A fitted model's guesses for possibly hypothetical materials:

Calculations on KP<sub>4</sub>O<sub>6</sub>Br (space group P6/mmm) with ML-r²SCAN+rVV10 yield an in-plane (ab) electron effective mass of 0.7 m0.
With ML-r²SCAN+rVV10, we obtain for RbBi<sub>4</sub>O<sub>6</sub>Br (space group P6/mmm) an in-plane (ab) electron effective mass of 0.4 m0.
With ML-r2SCAN, we obtain for CaSmCuO<sub>3</sub>Br (space group P4/nmm) an in-plane (ab) electron effective mass of 0.7 m0.
With ML-r2SCAN, we obtain for KIrSeS (space group R3m) an in-plane (ab) electron effective mass of 0.4 m0.
Calculations on NaAgPdF<sub>6</sub> (space group P4<sub>2</sub>nm) with ML-r2SCAN yield an in-plane (ab) electron effective mass of 2.6 m0.
Calculations on Y2ZnPtO6 (space group R-3) with ML-r²SCAN+U yield an in-plane (ab) electron effective mass of 2.1 m0.
Calculations on FrCa2Ni2F9 (space group R3m) with ML-r²SCAN+U yield an in-plane (ab) electron effective mass of 8 m0.
Calculations on Po(SeO<sub>4</sub>)<sub>2</sub> (space group P-3m1) with ML-r²SCAN+rVV10 yield an in-plane (ab) electron effective mass of 0.5 m0.
Calculations on GaGeSeO<sub>6</sub> (space group P4<sub>2</sub>nm) with ML-r²SCAN+U yield an in-plane (ab) electron effective mass of 0.9 m0.
Calculations on Cu<sub>2</sub>CdSiS<sub>4</sub> (space group I-42m) with ML-r2SCAN yield an in-plane (ab) electron effective mass of 0.22 m0.
With ML-r2SCAN, we obtain for NdCsOS (space group P63/mcm) an in-plane (ab) electron effective mass of 0.6 m0.
Calculations on Ca<sub>2</sub>Ge<sub>7</sub>O<sub>16</sub> (space group P-4b2) with ML-r2SCAN yield an in-plane (ab) electron effective mass of 0.4 m0.
Calculations on Tl<sub>2</sub>CdSnTe<sub>4</sub> (space group I-42m) with ML-r²SCAN+rVV10 yield an in-plane (ab) electron effective mass of 0.4 m0.
Calculations on stannite Cu2CoSiS4 with ML-r2SCAN yield an in-plane (ab) electron effective mass of 5 m0.
Calculations on YCa3P3 (space group P63/mmc) with ML-r2SCAN yield an in-plane (ab) electron effective mass of 1.0 m0.
Calculations on Tl<sub>2</sub>TcCl<sub>6</sub> (space group R-3) with ML-r²SCAN+rVV10 yield an in-plane (ab) electron effective mass of 2.5 m0.
Calculations on AlRhVO<sub>6</sub> (space group P4<sub>2</sub>nm) with ML-r²SCAN+U yield an in-plane (ab) electron effective mass of 3 m0.
With ML-r²SCAN+rVV10, we obtain for AlO (space group P6<sub>3</sub>/mmc) an in-plane (ab) electron effective mass of 0.6 m0.
With ML-r2SCAN, we obtain for Sr<sub>2</sub>PbTeO<sub>6</sub> (space group I4/m) an in-plane (ab) electron effective mass of 0.5 m0.
Calculations on YF<sub>3</sub> (space group P-3c1) with ML-r2SCAN yield an in-plane (ab) electron effective mass of 12 m0.
Calculations on K3In3TcO8 (space group R-3m) with ML-r2SCAN yield an in-plane (ab) electron effective mass of 0.5 m0.
Calculations on Zn<sub>2</sub>GeCN<sub>4</sub> (space group P-62m) with ML-r2SCAN yield an in-plane (ab) electron effective mass of 0.4 m0.
With ML-r²SCAN+U, we obtain for LaAlSeO<sub>6</sub> (space group P312) an in-plane (ab) electron effective mass of 0.7 m0.
With ML-r²SCAN+rVV10, we obtain for K<sub>4</sub>Mn<sub>4</sub>Ag<sub>4</sub>Te<sub>7</sub>Se (space group P3m1) an in-plane (ab) electron effective mass of 0.8 m0.